Estimates for ideal, clean interfaces

hexagonal Sr(10-10) grown on half-Heusler YPtSb(110) / ML-predicted r2SCAN+rVV10 (remark: this method failed a lab check: work of separation) / W_sep 1.79 J/m²
Cmcm ScSi(010) on P4/mmm CoPt(100) / ML-predicted r2SCAN+rVV10 / W_sep 4.31 J/m²
Ir(001) deposited on NbN(110) / ML-predicted r2SCAN+rVV10 (remark: this method has passed no lab check, and failed one on pairs that react) / W_sep 4.48 J/m²
orthorhombic Ag3Sn(001) grown on orthorhombic ZrGe2(010) / ML-predicted r2SCAN+rVV10 / W_sep 1.82 J/m²
hexagonal PdTe(0001) grown on orthorhombic YSi(001) / ML-predicted r2SCAN+rVV10 / W_sep 2.85 J/m²
Al(111) deposited on NiSi(210) / ML-predicted r2SCAN+rVV10 (remark: this method has passed no lab check, and failed one on pairs that react) / W_sep 2.48 J/m²
monoclinic As2S3(010) grown on PuBr3-type DyCl3(010) / ML-predicted r2SCAN+rVV10 / W_sep 0.21 J/m²
Fm-3m Ir(110) on P-3m1 Hf2N2S(01-11) / ML-predicted r2SCAN+rVV10 (remark: this method failed a lab check: work of separation) / W_sep 2.62 J/m²
Fm-3m LuS(100) on P63/mmc NiSb(10-11) / ML-predicted r2SCAN+rVV10 / W_sep 2.15 J/m²
bct In(101) grown on face-centered cubic Au(100) / ML-predicted r2SCAN+rVV10 / W_sep 2.09 J/m²
tetragonal TiGa3(101) grown on Fe2P-type Pd2Si(11-21) / ML-predicted r2SCAN+rVV10 / W_sep 3.05 J/m²
orthorhombic AgCuS(010) grown on cubic CdF2(110) / ML-predicted r2SCAN+rVV10 / W_sep 0.63 J/m²
hexagonal NbSi2(10-10) grown on PuBr3-type DyCl3(010) / ML-predicted r2SCAN+rVV10 (remark: this method failed a lab check: work of separation) / W_sep 0.8 J/m²
cubic La(100) grown on tetragonal CuAl2(101) / ML-predicted r2SCAN+rVV10 / W_sep 2.51 J/m²
orthorhombic Pd3Te2(021) grown on cubic HoTl(110) / ML-predicted r2SCAN+rVV10 / W_sep 2.42 J/m²
trigonal Co2AlSi2(11-20) grown on hexagonal NbSe2(0001) / ML-predicted r2SCAN+rVV10 / W_sep 1.2 J/m²
tetragonal Mo2N(001) grown on anti-K2NiF4-type Ca4Bi2O(001) / ML-predicted r2SCAN+rVV10 (remark: this method failed a lab check: work of separation) / W_sep 1.17 J/m²
cubic Si(111) grown on cubic PbTiO3(100) / ML-predicted r2SCAN+rVV10 / W_sep 1.71 J/m²
cubic PtAl(110) grown on cubic Ta3Al2C(110) / ML-predicted r2SCAN+rVV10 / W_sep 4.52 J/m²
cubic HfRu(110) grown on tetragonal NbPd3(001) / ML-predicted r2SCAN+rVV10 / W_sep 4.59 J/m²
orthorhombic CuSe2(010) grown on chalcopyrite CuInTe2(110) / ML-predicted r2SCAN+rVV10 (remark: this method failed a lab check: work of separation) / W_sep 0.28 J/m²
ε-Ni3N(0001) grown on hexagonal NbSi2(0001) / ML-predicted r2SCAN+rVV10 / W_sep 4.84 J/m²
I4/mmm TiAl3(001) on P42/nmc ZrO2(100) / ML-predicted r2SCAN+rVV10 (remark: this method failed a lab check: work of separation) / W_sep 1.67 J/m²
rhombohedral BiFeO3(11-20) grown on cubic LiBr(110) / ML-predicted r2SCAN+rVV10 / W_sep 1.05 J/m²